{"compound": "film of orthorhombic Ir2Si (100) on cubic bismuth orthosilicate (100)", "method": "ML-r2SCAN+rVV10", "remark": "this method failed a lab check", "ideal work of separation [J/m²]": 1.56}
{"compound": "NiTeO3(001) surface", "space_group": "Pnma", "method": "ML-r2SCAN+U", "valence band maximum below the vacuum level [eV]": 5.91}
{"compound": "HfFeIn2O6", "space_group": "P31m", "method": "ML-r2SCAN+U", "enthalpy of formation [eV per atom]": -2.36}
{"compound": "Th5Au3(11-22) surface", "space_group": "P6_3/mcm", "method": "ML-r2SCAN+rVV10", "WF [eV]": 3.36}